Within ML-r2SCAN meta-GGA, Mg2ScCu18NiAu2 (P41) is found to have an estimated bandgap of 0.0 eV.

NbAs₂(20-1) on Ca₂PI(10-14), fit 2 was studied in ML-r2SCAN+rVV10 (remark: this method failed a lab check), where its work of interfacial separation equals 0.8 J/m2.

Within ML-r2SCAN+rVV10 with HSE06 band edges, a RuP₂(010)/SnS₂(0001) stack is found to have a valence band discontinuity ΔEv (positive if higher in RuP₂) of 0.8 eV.

Al₄Cu₂SnP₄N₁₂ (Pmn2₁, no. 31) was studied in ML-r2SCAN meta-GGA, where its shear modulus equals 102 GPa.

Cu₃NbS₄(100) with a TiC(100) overlayer, fit 4 was studied in ML-r2SCAN+rVV10 with HSE06 band edges (remark: this method failed a lab check), where its Schottky barrier Φn equals 1.2 eV.

Within ML-r2SCAN meta-GGA, CaGaNiRh (C2/m, no. 12) is found to have a shear modulus of 39 GPa.

The (10-11) surface of GaNdO3 (R-3c) (from the bulk band edges) was studied in ML-r2SCAN meta-GGA (remark: 4f levels left out), where its ionization potential equals 5.9 eV.

MgGa4Sn4Bi24 (Pm-3) was studied in ML-r2SCAN+rVV10, where its enthalpy of formation equals 0.0 eV atom⁻¹.

Within ML-r2SCAN meta-GGA, Zr₈BC₇ (Fm-3m, no. 225) is found to have an estimated bandgap of 0.0 eV.

Within ML-r2SCAN meta-GGA, the (111) surface of MnPt₆ (Cmcm, no. 63) is found to have a work function of 5.1 eV.

Within ML-r2SCAN+rVV10, SrCl₂(H₂S)₂ in bilayer form (remark: this method failed a lab check) is found to have an interlayer separation energy of 0.36 J/m2.

K3Sc3TiS8 (R-3m) was studied in ML-r2SCAN meta-GGA, where its estimated bandgap equals 1.3 eV.